Estimates from a network trained on simulations for real and hypothetical materials:

ML-r²SCAN gives Ru$_8$Sc$_4$Zr$_{11}$Hf (I$\bar{4}$3m) a visible transmittance T$_{vis}$ at a film thickness of 10 nm of 19.1 %. ML-GW (G0W0 from HSE06) predicts that TaTi12Nb3N24O8 (Pnma) has an estimated E$_{gap}$ with SO coupling of 1.19 eV. ML-r²SCAN gives Cu$_2$SiTeSe$_5$ (Cmc2$_1$) a polaron effective mass m*$_p$ (electron) of 0.58 m_0. ML-r2SCAN+rVV10 predicts that C$_{16}$F$_{14}$In$_4$OCr (P$\bar{1}$) has an electron effective mass for density of states calculations of 4.0 m_0. ML-r2SCAN+rVV10 shifted to the HSE06 gap gives C$_2$H$_2$AgClN$_2$Se$_2$ (P2$_1$2$_1$2$_1$) a theoretical maximum power conversion efficiency of a 0.5 μm thick solar cell from direct absorption of 3.3 %. ML-r²SCAN gives Y3V5Sn4Ru2 (P4mm) a current spin polarisation P of -5 %. ML-r2SCAN+rVV10 gives VInSe$_2$ (Cm) an average sound velocity of 2.04 km s⁻¹. ML-r2SCAN shifted to the HSE06 gap gives Dy$_2$S$_2$Te (I4/mmm) an absorption coefficient at 589 nm from direct transitions of 0.1 per μm. ML-r²SCAN predicts that SnTa$_2$Zr$_2$C$_3$Sb (P3m1) has a ρ of 9.5 g/cm³. ML-r2SCAN+U+rVV10 predicts that NbCoF$_6$ (I4/m) has an electron effective mass for density of states calculations of 22.4 m_0. ML-r²SCAN predicts that HfFe$_2$Si (I4mm) has a density of states at the Fermi level of 0.360 per eV per atom. ML-r2SCAN+rVV10 predicts that SnZnAsP (I2$_1$2$_1$2$_1$) (300 K) has a percentage contribution of tunneling to thermal conductivity of 0.4. ML-r²SCAN predicts that C$_5$H$_{18}$B$_9$N (P$\bar{1}$) has a r2SCAN E$_g$ w/o SOC of 3.82 eV. ML-r²SCAN predicts that Ba8La4AgH8Rh (R3m) has an estimated E$_{gap}$ with SO coupling of 0.01 eV. ML-r²SCAN gives Ta14Ti6Cr3Ir3Pt6 (Ama2) a saturation magnetic polarisation J$_s$ of 0.008 T. ML-r²SCAN gives Nb$_5$VGa$_7$Sb$_{14}$Au$_{21}$ (Cm) a resistivity–mean free path product along the worst axis of 74 ×10⁻¹⁶ Ω m². ML-r2SCAN+rVV10 gives GaCa$_2$SbSe$_5$ (Cmc2$_1$) a Debye temperature T$_D$ of 245 K. ML-r²SCAN predicts that OsNdGe (Pnma) has a Debye temperature T$_D$ of 269 K. ML-r²SCAN gives Be$_2$TlF$_5$ (C2/c) a lattice vibrational free energy at 600 K of -86 meV per atom. ML-r²SCAN gives Ca2NbIr4Sn3 (P-4m2) a ratio of bulk to shear moduli (K/G) of 3.96. ML-r2SCAN shifted to the HSE06 gap gives ZrNp$_3$Na$_3$S$_8$ (R$\bar{3}$m) an estimated E$_{onset}$ − E$_g$ of 0.101 eV. ML-r2SCAN with HSE06 band edges predicts that the interface between TaMoN and InAlP$_2$(001) (remark: this method failed a lab check) has a p-type Schottky barrier height of 1.15 eV. ML-r²SCAN gives Co$_4$MnGe$_3$ (Cm) a mean atomic volume of 12.4 Å³ per atom. ML-r2SCAN shifted to the HSE06 gap gives NaZn4P3 (R-3m) an index of refraction at 589 nm for light polarized perpendicular to the c-axis of 3.66.